Machine-learning estimates for real and hypothetical materials.

ML-r2SCAN+rVV10 gives Pd3Ta2S8 (P-3m1, No. 164) a mean electron effective mass of 0.72 m_e.
ML-DFT (r2SCAN) gives Ba2CaGe6O6N6 (R-3, No. 148) a mean electron effective mass of 0.37 m_e.
ML-r2SCAN+rVV10 predicts that Fr3SbOsSO5 (P-1) has a mean electron effective mass of 12.0 m_e.
ML-r2SCAN+rVV10 gives Ag2PtBr6 (R-3, No. 148) a mean electron effective mass of 1.67 m_e.
ML-DFT (r2SCAN) predicts that BaCaCeSnO6 (F-43m) has a mean electron effective mass of 30 m_e.
ML-r2SCAN+U predicts that Ga2GeO5 (P2/m) has a mean electron effective mass of 0.29 m_e.
ML-r2SCAN+rVV10 gives Mg4VCd4InS10 (P-1) a mean electron effective mass of 2.61 m_e.
ML-r2SCAN+rVV10 predicts that V4SiGeO14 (Pnma, No. 62) has a mean electron effective mass of 4.3 m_e.
ML-DFT (r2SCAN) predicts that K2PrZr(PO4)3 (P213) has a mean electron effective mass of 9.2 m_e.
ML-DFT (r2SCAN) gives Bi2Ge3Se6 (C2/m, No. 12) a mean electron effective mass of 0.198 m_e.
ML-DFT (r2SCAN) gives KLaZrTiO6 (P-1, No. 2) a mean electron effective mass of 1.37 m_e.
ML-DFT (r2SCAN) predicts that Tm3La5O12 (Pmna, No. 53) has a mean electron effective mass of 0.84 m_e.